Surrogate-model predictions

| compound | symmetry | system | functional | remark | result |
|---|---|---|---|---|---|
| 3C-SiC | - | Sb_Si-Na_i complex | estimated HSE06 | - | charge-neutral pair binding energy -0.41 eV |
| zircon, ZrSiO4 | - | +1 state of the N interstitial | estimated r2SCAN | - | activation energy for migration 1.8 eV |
| C | Fd-3m | nearest-neighbour configuration of Al occupying one C site and one O atom in an interstitial position | ML-HSE06 | shallow levels aren't counted | (-1/-3) level measured from the valence band maximum 4.68 eV |
| anatase (TiO2) | - | Ge_Ti-Si_O pair | ML-HSE06 | - | charge-conserving binding energy for Ge_Ti(0) + Si_O(+4) → Ge_Ti–Si_O(+4) 0.88 eV |